{"compound": "Nb3Be2Ni2", "space_group": "Immm, No. 71", "method": "ML-r2SCAN", "B_0 [GPa]": 191}
{"compound": "HfTi2N2", "space_group": "Immm, No. 71", "method": "ML-r2SCAN", "B_0 [GPa]": 217}